Sm3Cu3Ge4Pt (R3, No. 146) by ML-GGA-PBEsol (remark: 4f levels left out) => estimated energy gap 0.00 eV